Surrogate-model predictions for possibly hypothetical materials

Calculations on NPdBi (#194) with ML-r2SCAN+rVV10 yield a T_D of 180 K.
Calculations on Ca2Ni2Ge3 (C2/m) with ML-r²SCAN yield an intensity reflection coefficient at 633 nm of 51 %.
Calculations on the (01-12) surface of HgCdS2 (R-3m) with ML-r²SCAN yield an estimated surface band gap of 1.1 eV.
With ML-r2SCAN+rVV10, we obtain for Pmn21 Cu2CdSiS4(010) on P63/mmc Ru(0001) a shortest nearest-neighbour distance across the interface of 2.3 angstrom.
With ML-r2SCAN+rVV10, we obtain for CsLi6Zn2SBr12 (R-3) a m_h* (∥ c) of 5 m₀.
Calculations on Zn2Au4K (#140) with ML-r²SCAN yield an elastic modulus of 57 GPa.
With ML-r²SCAN, we obtain for Cu4WY2Ge2Si2 (#71) a bulk modulus B of 132 GPa.
Calculations on ZnIr4Zr3 (#123) with ML-r²SCAN yield an imaginary dielectric function ε_2 (interband only) at 1.25 eV of 22.
With ML-r2SCAN and r2SCAN+rVV10, we obtain for HgKBr3 (#152) a lattice contribution to the static dielectric constant of 7.
Calculations on Se-site F in Al3AgAs2Se2 (#115) (growth conditions giving the lowest defect formation energy) with ML-r2SCAN with HSE06 band edges (remark: further charges may be stable) yield a defect formation energy of the -1 charge state for E_F at the valence band edge of 3.0 eV.
Calculations on CrAgSrTe3 (#11) with ML-r2SCAN+rVV10 shifted to the HSE06 gap yield a double refraction for 589 nm light of 0.5.
With ML-r2SCAN shifted to the HSE06 gap, we obtain for Cu2MgSrO4 (#139) an estimated absorption edge offset above E_g of 0.65 eV.
With ML-HSE06 with spin–orbit coupling, we obtain for In0.25Ga0.75As0.1875Sb0.8125/In0.1875Al0.8125As0.1875Sb0.8125 grown on InP(001) an estimated band gap of In0.1875Al0.8125As0.1875Sb0.8125 of 1.1 eV.
Calculations on Li9La2Bi2Sb3O18 (C2/c) with ML-r²SCAN yield a stiffness matrix element C12 of 59 GPa.
With ML-r²SCAN, we obtain for CuSb (I4/m) a phonon contribution to the Helmholtz free energy (T = 298 K) of -49 meV per atom.
With ML-r2SCAN+rVV10, we obtain for Ba4Ca2TePt3S2 (#1) an atomization energy per atom of 4.9 eV/atom.